# Output of a DFT surrogate for known or invented materials (not simulated directly)

P6/mmm La10Si8O3(10-10) on Cmc21 Ge2ON2(110) was studied in ML-r²SCAN+rVV10, where its interface dipole equals -1.87 eV. cubic MgRh2O4 (111)/cubic Li2O (111) was studied in ML-r²SCAN+rVV10, where its interface dipole equals 0.96 eV. cubic Li2O (111)/cubic RbCaF3 (100), lattice match 2 was studied in ML-r²SCAN+rVV10, where its interface dipole equals 0.46 eV. orthorhombic Ba5Sb4 (100)/cubic Mg2Si (111) was studied in ML-r²SCAN+rVV10, where its interface dipole equals 0.91 eV. Within ML-r²SCAN+rVV10, cubic SrTiO3 (100)/tetragonal CuBSe2 (110) is found to have an interface dipole of -0.10 eV. orthorhombic CuSe2 (101)/tetragonal TeO2 (101) was studied in ML-r²SCAN+rVV10, where its interface dipole equals 0.10 eV. hexagonal TaSi2 (10-10)/rhombohedral InGaZnO4 (11-20) was studied in ML-r²SCAN+rVV10, where its interface dipole equals -0.28 eV. rhombohedral PtCoO2 (0001)/SnSe (010) [Cmcm] was studied in ML-r²SCAN+rVV10, where its interface dipole equals 1.38 eV. F-43m ZnS(110) on Cmc21 Mg2PN3(100), fit 2 was studied in ML-r²SCAN+rVV10, where its interface dipole equals 1.98 eV. rhombohedral BiFeO3 (11-20)/tetragonal PrSF (001) was studied in ML-r²SCAN+rVV10, where its interface dipole equals -0.46 eV. monoclinic ZrS3 (001)/rhombohedral KHoS2 (10-11) was studied in ML-r²SCAN+rVV10, where its interface dipole equals 0.59 eV. Within ML-r²SCAN+rVV10, tetragonal ZrO2 (101)/cubic CaO (100) is found to have an interface dipole of 1.85 eV. trigonal Ni2In3 (10-10)/monoclinic Nb2O5 (001) was studied in ML-r²SCAN+rVV10, where its interface dipole equals -0.66 eV. Within ML-r²SCAN+rVV10, Pnma SrCO3(100) on R-3m KPrO2(10-14) is found to have an interface dipole of 0.85 eV. orthorhombic LaRh (010)/AgNbF6 (001) [P42/mcm] was studied in ML-r²SCAN+rVV10, where its interface dipole equals -1.69 eV. Within ML-r²SCAN+rVV10, cubic MgSe2 (110)/rhombohedral CsGeI3 (11-20), lattice match 2 is found to have an interface dipole of 0.29 eV.